crystal & symmetry & method & bare plasma frequency ω$_{pl}$ [eV] \\
\hline
Zr8ScCu3SnAu3 & R3 & ML-DFT (r2SCAN) & 1.97 \\
BCs$_{3}$Ge$_{14}$Pt$_{20}$ & Cmme, No. 67 & ML-DFT (r2SCAN) & 2.54 \\